Within ML-r2SCAN with hybrid band edges, amorphous Ti2Nb2O9 on 4H-SiC (remark: a learned potential made the glass; this method failed a lab check) is found to have a conduction-band offset (Ti2Nb2O9 minus 4H-SiC) of -0.27 eV.

Within ML-r2SCAN, Bi3RuO7 (space group C2) is found to have a static relative permittivity of 58.4.

amorphous Ga65Sc35 oxide was studied in ML-HSE06 (remark: a learned potential made the glass), where its estimated band gap including tail states equals 4.51 eV.

Within ML-B3LYP, Ca2Ti7NiRu2O22 (space group P-3m1) is found to have an ε_∞ of 6.16.

Within ML-r2SCAN, crystalline PbTa/amorphous HfO2 (remark: a learned potential made the glass; this method failed a lab check) is found to have an effective metal work function of 3.97 eV.

Al on Ge's site in AgGaGeS4 (space group I-4) was studied in ML-r2SCAN with HSE06 band edges (remark: further charges may be stable), where its E(0/-) - E_VBM equals 0.57 eV.

Within ML-DD-r2SCANH with spin-orbit coupling, Ca2InSnIrO8 (space group P-1) is found to have an estimated energy band gap of 1.95 eV.

Within ML-r2SCAN+rVV10, RbGeO(PO3)3 (space group R3) is found to have a static relative permittivity of 5.85.

The Sr_Sn–Sn_Sr double antisite in Sr3Sn2O7 (space group I4/mmm) (charge: 0) was studied in ML-r2SCAN, where its total energy change on exchanging the positions of two nearby atoms equals 4.78 eV.

amorphous Y0.45Mg0.42Ti0.13O1.037N0.212 was studied in ML-HSE06 (remark: a learned potential made the glass), where its estimated band gap including tail states equals 3.70 eV.

Ta(110) on TiN(001) (rock salt structure) was studied in ML-r2SCAN+rVV10 (remark: this method failed a lab check), where its work of separation W_sep equals 2.97 J/m^2.

MgLuCo5O12 (space group P1) was studied in ML-r2SCAN+U+rVV10, where its estimated energy band gap equals 1.35 eV.